Estimated by a model fitted to DFT

1. tetragonal Ta3B2(100) on top of cubic V3Si(110): ML-predicted r²SCAN+rVV10 interface separation energy 5.46 J/m2